Machine-learning estimates, not calculations

## Ba2BiSbO6(11-20)/CsF(100) junction
ML-predicted r²SCAN+rVV10 results
W_sep: 0.39 J/m2